Surrogate-model predictions

C on N's site next to Re on Al's site in wurtzite AlN [P63mc] was studied in ML-estimated HSE06 (remark: shallow levels aren't counted), where its (0/+1) level relative to the valence band maximum equals 3.07 eV.
Within ML-HSE06, the complex formed by Y at the Ca position and Ag at the Ca position in fluorite calcium difluoride (remark: shallow levels aren't counted) is found to have a (0/+1) level relative to the valence band maximum of 1.85 eV.
The complex formed by a vacant Cu site and F at the O position in cuprite (red copper oxide) was studied in estimated HSE06, where its association energy (isolated defects minus complex) for F_O (q = 0) + Va_Cu (q = -1) → (F_O–Va_Cu) (q = -1) equals 0.65 eV.
Within ML-estimated HSE06, the complex formed by interstitial Cu and La at the Hf position in ferroelectric orthorhombic hafnium(IV) oxide is found to have an association energy (isolated defects minus complex) for EF = Ev + Eg/2 of 0.38 eV.
Diffusion of Si-site Sn via Si vacancies in 3C-carborundum (doubly positive) was studied in ML-estimated r²SCAN, where its migration barrier equals 7.29 eV.
The complex formed by interstitial Fe and Li at the In position in zinc-blende indium monophosphide [F-43m, #216] was studied in ML-estimated HSE06, where its association energy (isolated defects minus complex) for Li_In (q = -2) + Feᵢ (q = +1) → (Li_In–Feᵢ) (q = -1) equals 1.18 eV.
The complex formed by the O self-interstitial and interstitial Mn in indium gallium zinc oxide [P2/m, #10] (long-range-ordered alloy) was studied in estimated HSE06, where its association energy (isolated defects minus complex) for Mnᵢ (q = +3) + Oᵢ (q = 0) → (Mnᵢ–Oᵢ) (q = +3) equals 0.55 eV.
Within estimated HSE06, the complex formed by Ba at the Zr position and Al at the Zr position in monoclinic zirconium(IV) oxide [P2₁/c, #14] is found to have an association energy (isolated defects minus complex) for neutral defects of 1.89 eV.
The complex formed by interstitial Be and Se at the P position in cubic gallium monophosphide was studied in surrogate HSE06 (remark: shallow levels aren't counted), where its (+1/+3) level relative to the valence band maximum equals 0.6 eV.
Ba on Al's site next to Ca on La's site in rhombohedral LaAlO3 [R-3c] was studied in ML-HSE06 (remark: shallow levels aren't counted), where its (+1/+2) level relative to the valence band maximum equals 0.14 eV.
Within ML-estimated HSE06, the complex formed by Y at the Be position and Ba at the Be position in wurtzite beryllium monoxide [P6₃mc, #186] (remark: shallow levels aren't counted) is found to have a (+1/+2) level relative to the valence band maximum of 1.02 eV.
Diffusion of O-site Se via O vacancies in zircon-type ZrSiO₄ (doubly negative) was studied in ML-r²SCAN, where its migration barrier equals 4.34 eV.
Diffusion of C-site O via C vacancies in diamond-cubic carbon (doubly positive) was studied in estimated HSE06, where its migration barrier equals 7.29 eV.
Ti migration by the interstitial mechanism in BAs [F-43m] (zinc-blende, charge +4) was studied in surrogate r²SCAN, where its migration barrier equals 2.78 eV.
The complex formed by interstitial vanadium and P at the Si position in alpha-quartz silicon(IV) oxide was studied in surrogate HSE06 (remark: shallow levels aren't counted), where its (+1/+2) level relative to the valence band maximum equals 3.28 eV.
Re migration by the vacancy mechanism in ZnS [F-43m] (zinc-blende, on Zn's site, paired with a vacancy of Zn, charge -2) was studied in estimated r²SCAN, where its migration barrier equals 1.7 eV.